Learned estimates of DFT results:

| formula | space group | functional | reflectivity at the dip wavelength [%] |
|---|---|---|---|
| Y-Ni-Zn compound YNiZn | Pnma, #62 | ML-r²SCAN | 54.8 |
| TmMgZnAg2Au6 | Fm-3m, #225 | ML-r²SCAN | 57.3 |
| lanthanum sodium zinc phosphide La3Na2Zn2P4 | P-3m1, #164 | ML-r²SCAN | 25.0 |
| La-Ni-Sn compound LaNi2Sn | P63/mmc, #194 | ML-r²SCAN | 40.5 |
| Ti-Ga-Al compound TiGaAl2 | P4/mmm, #123 | ML-r²SCAN | 42.9 |
| ZrMoC2 | R3m | ML-r²SCAN | 47.2 |
| scandium hafnium telluride Sc2HfTe2 | R3m, #160 | ML-r²SCAN | 34.7 |
| hafnium carbide Hf2C | P-3m1, #164 | ML-r²SCAN | 31.3 |
| Ba-Sr-In compound Ba2SrIn2 | Immm, #71 | ML-r²SCAN | 39.8 |
| La6AsTe5 | C2/m, #12 | ML-r²SCAN+rVV10 | 10.4 |
| Ti4Fe3Pt8Rh3 | Pmmm | ML-r²SCAN | 59.7 |
| HfZr3ZnSb | R-3m | ML-r²SCAN | 46.5 |
| Pt2SbAl | P63/mmc, #194 | ML-r²SCAN | 47.2 |
| In-Ga-Ag-Pd compound In4Ga5Ag8Pd2 | P4/mmm, #123 | ML-r²SCAN | 71.2 |
| Sr2Pd6Ge3 | P-62m | ML-r²SCAN | 50.5 |
| W-Mo-Ni compound WMoNi14 | P4/mmm, #123 | ML-r²SCAN | 63.7 |
| EuMgAu2Rh | I-4m2 | ML-r²SCAN | 51.7 |
| francium gadolinium gallium sulfide Fr2Gd2Ga2S | I4/mmm, #139 | ML-r²SCAN+rVV10 | 32.7 |
| Y-Sc-Zn-Co compound Y3Sc8Zn2Co3 | Pmm2, #25 | ML-r²SCAN | 49.2 |
| Zn-La-Sn compound ZnLaSn | I4/mmm, #139 | ML-r²SCAN | 45.0 |
| Ba3GeBr2 | Immm | ML-r²SCAN+rVV10 | 20.8 |
| CuAu4Sn | Pmmm | ML-r²SCAN | 60.0 |
| barium lanthanum sulfide BaLaS2 | R-3m, #166 | ML-r²SCAN+rVV10 | 3.7 |
| Ce-Fe-Ga compound CeFeGa | P4/nmm, #129 | ML-r²SCAN | 45.2 |
| La-Ru-Zn compound La3Ru3Zn8 | Immm, #71 | ML-r²SCAN | 54.8 |
| NaSc3Te4 | I4/mmm | ML-r²SCAN+rVV10 | 15.5 |
| Ti-Nb-Sn compound Ti4Nb3Sn | Im-3m, #229 | ML-r²SCAN | 49.0 |
| rhodium antimonide Rh7Sb | Fm-3m, #225 | ML-r²SCAN | 64.9 |
| Ti-Rh-In compound Ti3Rh4In | P4/mmm, #123 | ML-r²SCAN | 47.2 |
| zirconium tungsten aluminum carbide ZrW2AlC2 | P63/mmc, #194 | ML-r²SCAN | 40.9 |
| Ca-La-Pd compound CaLaPd6 | Pmma, #51 | ML-r²SCAN | 45.2 |
| La-Mg-Sn compound La3Mg2Sn | Cmmm, #65 | ML-r²SCAN | 51.6 |